Surrogate-model predictions

ML-predicted r2SCAN+rVV10 predicts that Rb2S(110)/Si3Ge(112) [diamond structure (110)] has an interfacial work of separation of 0.97 J/m2.